| Formula | Space group | Functional | Mean longitudinal polar phonon [meV] |
|---|---|---|---|
| SnRb2Ge2S6 | P-3, #147 | ML-r2SCAN+rVV10 and r2SCAN | 24.7 |